Estimated by a model fitted to DFT

When N on O's site next to interstitial N in HfO2 (Pca21) is calculated with ML-hybrid DFT (HSE06), the pairing energy for Fermi level at the host's own trapped hole's level (isolated defects minus complex) is -3.37 eV.